Surrogate-model predictions

orthorhombic Si2N2O, vacancy of N next to a vacancy of O / ML-predicted HSE06 / energy released by the reaction v_N(+1) + v_O(+2) → v_N–v_O(+3): -0.85 eV
bulk 2H-MoS2, interstitially diffusing H [+1] / estimated r2SCAN / migration enthalpy: 0.54 eV
Mo, In_Mo with a neighbouring V_Mo, bcc / ML-predicted r2SCAN / diffusion barrier: 1.7 eV
wurtzite GaN (P63mc), interstitial Be atom adjacent to an extra H atom between lattice sites / ML-HSE06 / binding energy with the Fermi level at the valence band's top: -0.73 eV